- LaYGaFeSi5 [R3]: ML-r2SCAN cohesion energy 4.77 eV atom⁻¹
- ThVIn₂ [Pnma]: ML-r2SCAN energy gain of the FM state over the most stable alternative spin configuration -120 meV per magnetic atom
- SnPt₅In₄ [P4/mmm]: ML-r2SCAN worst-axis ρ0λ 15.7 ×10⁻¹⁶ Ω m²
- Bi₂TeF₄ [R3̄m], neutral missing Te atom (VTe), Te-rich regime: ML-r2SCAN formation energy of the unrelaxed defect 2.53 eV